Surrogate-model predictions

Compound, Method, Remark, Ideal work of separation [J m-2]
Li(110) on MoO3(100) (molybdite structure), ML-estimated r2SCAN+rVV10, this method failed a lab check: a work of adhesion's change between two substrates, 4.1
cubic Th₃P₄(110) covered by cubic RbI(100), ML-estimated r2SCAN+rVV10, -, 0.34
hexagonal Re(101̄0) covered by orthorhombic YGe₃(001), ML-estimated r2SCAN+rVV10, -, 3.31
Cmcm ZrSi(001) on Fm-3m Ir(111), ML-estimated r2SCAN+rVV10, -, 4.62
Im-3 IrAs3(110) on P212121 BaGeO3(001), ML-estimated r2SCAN+rVV10, -, 0.72
P4/mmm TiAl(001) on Fm-3m Co2FeGa(100), ML-estimated r2SCAN+rVV10, -, 5.84
rhombohedral Bi₂Te₃(0001) covered by trigonal Ag₂BaS₂(0001), ML-estimated r2SCAN+rVV10, -, 0.54
monoclinic Co₂Al₉(001) covered by cubic K(100), ML-estimated r2SCAN+rVV10, -, 0.92
monoclinic TaSe₃(101̄) covered by cubic Nb₃Pt(111), ML-estimated r2SCAN+rVV10, -, 2.45
cubic Co₃O₄(110) covered by orthorhombic Hf₃AlN(001), ML-estimated r2SCAN+rVV10, this method failed a lab check: work of separation, 5.73
tetragonal HfH₂(112) covered by cubic Cu₁₅Si₄(100), ML-estimated r2SCAN+rVV10, -, 2.63
Ia-3 Tm2O3(110) on P4/nmm LaSF(001), ML-estimated r2SCAN+rVV10, -, 0.82
Im-3m Ir3Ge7(110) on I-42d CuGaTe2(110), ML-estimated r2SCAN+rVV10, this method failed a lab check: work of separation, 1.49
P63/mmc Ta4AlC3(0001) on Fd-3m YPt2(110), ML-estimated r2SCAN+rVV10, -, 4.27
LaInO₃(010) (orthorhombic perovskite structure)–K(110) interface, ML-estimated r2SCAN+rVV10, this method failed a lab check: a work of adhesion's change between two substrates, 2.21
HfO₂(011) [Pbca] covered by cubic Sr₃SnO(110), ML-estimated r2SCAN+rVV10, this method failed a lab check: work of separation, 1.41